Machine-learning estimates, not calculations

| Crystal | Theory | Remark | Interface separation energy [J m⁻²] |
|---|---|---|---|
| TiAl3(101) grown on Pt(100) | ML-r2SCAN+rVV10 | - | 5.22 |
| Pt(111) grown on Nb5Se4(100) | ML-r2SCAN+rVV10 | - | 1.81 |
| YCo5(10-10) grown on AlNbO4(110) | ML-r2SCAN+rVV10 | this method failed a lab check: work of separation | 1.97 |
| Ta2AlC(0001) grown on GdSb(100) | ML-r2SCAN+rVV10 | - | 3.11 |